At the ML-r²SCAN with HSE06's shift level, amorphous Mg53Si33Ta14 oxide (remark: a learned potential made the glass; this method failed a lab check) shows a predicted Tauc gap of 5.49 eV.
At the ML-r2SCAN level, HoAgSe2 [#19] shows an electronic permittivity of 7.72.
At the ML-r²SCAN+rVV10 level, Sn3BiTe4 [#139] shows a predicted band gap of 0.00 eV.
According to ML-r²SCAN+rVV10 with HSE06 band edges, AlAs(111)A (F-43m) with a Sr3SnO(100) (Pm-3m) overlayer (remark: this method failed a lab check) has an electron barrier of 0.67 eV.